According to ML-r2SCAN+rVV10 shifted to the HSE06 gap, LiPuCl4 [P4/mmm] has a double refraction at long wavelengths of 0.058.